CaVSn2SbO10 (Cc), at 300 K by ML-r2SCAN -> phonon thermal conductivity of the isotopically pure crystal 2.32 W/m·K
HgAs2 (mercury arsenide) (Pna2_1, #33), arsenic-on-mercury antisite defect (AsHg), in the growth that favours it most by ML-r2SCAN with HSE06 band edges (remark: further charges may be stable) -> defect formation enthalpy with the Fermi energy at midgap 1.01 eV